Predictions of a model fitted to DFT for real and hypothetical materials

When OsAg₂Ni₂CuO₈ (P-4m2) is calculated with ML-r²SCAN, the magnitude of the spin polarisation P at the Fermi energy is 15 %.